## Fm-3m Pd(111) on R3m InSe(0001)
ML-r²SCAN+rVV10 with HSE06 band edges results
remark: this method failed a lab check
electron injection barrier: 0.18 eV

## V2Co4O9 (#165), Vac_O migration, ion charge: -2, path: the easiest
ML-HSE06 on a learned potential's paths results
migration energy: 0.75 eV

## a-Al0.9Nb0.1O1.6/InGaAs2 interface
ML-r²SCAN with hybrid band edges results
remark: a learned potential made the glass; this method failed a lab check
electron barrier height: 2.75 eV

## interface between osmium and zinc oxide (10-10)
ML-r²SCAN with HSE06 band edges results
remark: this method failed a lab check
electron injection barrier: 0.26 eV

## InGaP2(100) [zincblende (110)]/copper gallium oxide (01-12)
ML-r²SCAN+rVV10 results
remark: this method failed a lab check
separation work: 0.76 J/m²

## Y2Ag2Ge4PbSe9 (P-1)
ML-r²SCAN and r²SCAN+rVV10 results
total (electronic + ionic) dielectric constant: 31.6

## Ba3Li9Sb2P7 (P21), (10-2) surface
ML-r2SCAN meta-GGA results
IP: 3.34 eV

## Pu8TiHg7Ag16Se8S24 (#8)
ML-r²SCAN+rVV10 results
predicted electronic band gap: 0.10 eV

## As2O5 (#12)
ML-r2SCAN meta-GGA results
total (electronic + ionic) dielectric constant: 9.1

## HfLiCsS3 (#63)
ML-r²SCAN+rVV10 results
m_h: 0.79 m0

## In6Zn10Y3La (#72)
ML-r2SCAN meta-GGA results
E_f: -0.39 eV/atom

## Fm-3m PbF2(111) on P-3m1 CaMg2N2(0001)
ML-r²SCAN+rVV10 results
remark: this method failed a lab check
separation work: 0.91 J/m²

## Cu3Sm3Sb4 (#220), (110) surface
ML-r2SCAN meta-GGA results
remark: 4f levels left out
IP: 4.42 eV

## a-Ga0.9Mg0.1O0.88N0.38/gallium nitride interface
ML-r²SCAN with hybrid band edges results
remark: a learned potential made the glass; this method failed a lab check
electron barrier height: 0.14 eV

## Ti5Al2Si2N10 (#139)
ML-r²SCAN+D4 results
bulk modulus: 275 GPa

## bismuth diselenide (10-1)/gallium arsenide (100), coincidence cell 2
ML-r²SCAN+rVV10 results
remark: this method failed a lab check
separation work: 1.15 J/m²